However they are worded, all statements below give machine-learned estimates of the named method's results, not calculations or measurements. Some random noise has been added.

The segregation energy (minimum dopant energy over interface sites minus its energy within the semiconductor) that ML-r2SCAN assigns to the W interstitial at the junction of Sc and Ge(111) (remark: an idealized interface) is about -3.6 eV.
In ML-r2SCAN, the interface segregation energy (lowest-energy interface site minus semiconductor bulk site) associated with the Ag_i defect at the interface that Ge(001) forms with HfRh (remark: an idealized interface) is -1.3 eV.
For wurtzite-type AlN(11-20) covered first with 3.7e14 atoms/cm² of O and then with Re(0001) (remark: not checked against measurements), we find the ML-r2SCAN relaxed separation work to be 2.0 J/m2.
Result for Ir(001) on zabuyelite-type Li2CO3(001) with Mn at an areal density of 2.9 nm^-2 where the two meet (remark: this method failed a lab check: a work of adhesion's change between two substrates), ML-r2SCAN+rVV10 level, impurity-modified work of separation: about 1.3 J/m².
Note that the ML-HSE06 defect-pair binding energy (all species neutral, positive for attraction) for the first-neighbour pair formed by Au occupying one Zr site and a single Y atom replacing Zr in Hf0.5Zr0.5O2 in hafnia's polar orthorhombic form, with Hf and Zr in alternate (001) planes is 0.7 eV.
The table lists the ML-r2SCAN+rVV10 separation energy per unit area (after relaxation, impurity kept on the side that minimizes the energy) for the interface between Au(111) and O-ended delafossite-type PtCoO2(0001) containing 8.3e14 atoms/cm² of Cl (remark: this method has passed no lab check, and failed one on pairs that react) as about 0.19 J/m².
The predicted relaxed work of separation (impurity left on the energetically preferred surface) for an interface holding 13.6 atoms of Mg per square nanometre between Ir(111) and Nb2O5(110) (B-type pentoxide structure) (remark: this method failed a lab check: a work of adhesion's change between two substrates), using ML-r2SCAN+rVV10, is 2.91 J/m2.
As for AgMg(110) bonded to MoB2(10-14) (rhombohedral MoB2 structure) with an amount of Cl equivalent to 2/3 ML in between (remark: not checked against measurements), the work of separation (relaxed, with the impurity staying on whichever surface gives the lower energy) with ML-r2SCAN comes out at about 0.30 J/m2.
The ML-HSE06 cumulative binding energy for a vacant site bordered by one N and three Ge in substitutional positions in silicon (remark: all defects neutral) is about 3.7 eV.
With ML-r2SCAN, the film-substrate work of separation (including relaxation, with the impurity remaining on the surface where it is more stable) for an interface holding Ti at an areal density of 8.1 nm^-2 between Ta(110) and YOF(0001) (rhombohedral oxyfluoride structure) (remark: not checked against measurements) is about 1.1 J/m².
With the ML-r2SCAN+rVV10 functional, the work of separation (relaxed separated slabs minus the joined interface, per unit area, with the impurity on its preferred side) for a layer of Ni(001) on a substrate of SrF2(111) (fluorite structure) with 1/3 ML of Mn sandwiched between them (remark: this method failed a lab check: a work of adhesion's change between two substrates) works out to about 1.2 J/m2.
[ML-r2SCAN] The relaxed separation energy per unit area for Ag(111) in contact with IrO2(110) (rutile structure) across an interface containing a sheet density of 1.2e15 O atoms per cm² (remark: not checked against measurements) is 1.4 J/m2.
